Estimates, from a fitted model

# ML-estimated fundamental band gap [eV]; ML-estimated Young's modulus [gigapascals]
Al₀.₃₉Ga₀.₆₁As is 1.93 109
NaSnAs₀.₀₆P₀.₉₄ is 0.95 50
Ba₀.₁TiPb₀.₉O₃ is 3.61 117
Cs₂Ga₁₂Se₁₉ is 2.49 47.9
Pb0.4Eu0.6S is 1.22 73
Sn₀.₉Hf₀.₁O₂ is 4.08 260
SrSnS₂ is 1.95 57
BiRhS₀.₂₅Se₀.₇₅ is 0.34 143
Li₁.₉₅Ag₀.₀₅Cd₃Se₄O₁₂ is 4.71 51
SbCr3(BO3)4 is 3.00 201
Cs₂Pt₀.₉₄In₀.₀₆I₅.₉₁ is 1.28 15.8
Eu₃Bi₄O₉ is 1.65 82
Pr3Fe4.75Ga0.25O12 is 1.99 165
Rb₁.₈Tl₀.₂Mn₃S₄ is 2.19 36.9
Ce₂Te₂.₂Se₀.₈ is 1.13 64
Rb₂SeI₂F₄ is 2.15 18.6
Li₁₅Ge₃BrO₁₃ is 5.92 105
KTeI3 (Pm-3m) is 1.45 14.1
BaCuSnSe₄ is 1.52 42.3
La₃InCuTe₇ is 0.99 55
C₂H₃Cl is 5.91 9.1
BaCoNO (No. 63) is 0.66 95
Sm₀.₁₆La₁.₈₄O₃ is 5.30 127
Lu(InTe₂)₃ is 0.85 36.2